Q: What does ML-r²SCAN with HSE06's shift give for germanium-silicon-sulfur glass (7 at.% Ge, 49 at.% Si and 44 at.% S) (remark: a learned potential made the glass; this method failed a lab check)?
A: The predicted Tauc gap is 1.9 eV.

Q: What does ML-r²SCAN with HSE06's shift give for Ga/Y-doped SiO2 glass (10 cation % Ga and 8 cation % Y) (remark: a learned potential made the glass; this method failed a lab check)?
A: The predicted Tauc gap is 6.3 eV.

Q: What does ML-r²SCAN with HSE06's shift give for Si-Ge-W-Zn-O glass (cation ratio Si:Ge:W:Zn = 40:21:21:18) (remark: a learned potential made the glass; this method failed a lab check)?
A: The predicted Tauc gap is 4.7 eV.

Task: estimate the ML-r²SCAN with HSE06's shift result for amorphous Zr58Si36Hf6 oxide (remark: a learned potential made the glass; this method failed a lab check).
Answer: predicted Tauc gap 5.4 eV

Q: What does ML-r²SCAN with HSE06's shift give for Zr-Al-Ti-O glass (cation ratio Zr:Al:Ti = 67:23:10) (remark: a learned potential made the glass; this method failed a lab check)?
A: The predicted Tauc gap is 4.5 eV.

Q: What does ML-r²SCAN with HSE06's shift give for (Zr0.92Ti0.08)O2 glass (remark: a learned potential made the glass; this method failed a lab check)?
A: The predicted Tauc gap is 4.6 eV.

Task: estimate the ML-r²SCAN with HSE06's shift result for B21Hf18.6O43.5N16.9 glass (remark: a learned potential made the glass; this method failed a lab check).
Answer: predicted Tauc gap 4.3 eV

Task: estimate the ML-r²SCAN with HSE06's shift result for Hf19.7Zr15.3Al5.2O23.9N35.9 glass (remark: a learned potential made the glass; this method failed a lab check).
Answer: predicted Tauc gap 3.0 eV

Task: estimate the ML-r²SCAN with HSE06's shift result for amorphous Si53Na22Y16P9 oxide (remark: a learned potential made the glass; this method failed a lab check).
Answer: predicted Tauc gap 6.6 eV

Q: What does ML-r²SCAN with HSE06's shift give for Si16.2Al13.2Zr6.8B1.5O50.4N11.8 glass (remark: a learned potential made the glass; this method failed a lab check)?
A: The predicted Tauc gap is 4.5 eV.

Q: What does ML-r²SCAN with HSE06's shift give for Al21.3Zr10.9Si9.6O29.1N29.1 glass (remark: a learned potential made the glass; this method failed a lab check)?
A: The predicted Tauc gap is 3.8 eV.

Q: What does ML-r²SCAN with HSE06's shift give for Hf-Ta-Al-O glass (cation ratio Hf:Ta:Al = 63:24:13) (remark: a learned potential made the glass; this method failed a lab check)?
A: The predicted Tauc gap is 5.0 eV.

Q: What does ML-r²SCAN with HSE06's shift give for germanium-antimony-tellurium-sulfur glass (5 at.% Ge, 50 at.% Sb, 22 at.% Te and 23 at.% S) (remark: a learned potential made the glass; this method failed a lab check)?
A: The predicted Tauc gap is 0.6 eV.

Task: estimate the ML-r²SCAN with HSE06's shift result for Ta/Ba-doped ZrO2 glass (13 cation % Ta and 5 cation % Ba) (remark: a learned potential made the glass; this method failed a lab check).
Answer: predicted Tauc gap 5.0 eV

Task: estimate the ML-r²SCAN with HSE06's shift result for amorphous Hf41Zr37Ti22 oxide (remark: a learned potential made the glass; this method failed a lab check).
Answer: predicted Tauc gap 4.4 eV

Q: What does ML-r²SCAN with HSE06's shift give for germanium-tellurium-selenium glass (6 at.% Ge, 36 at.% Te and 58 at.% Se) (remark: a learned potential made the glass; this method failed a lab check)?
A: The predicted Tauc gap is 0.9 eV.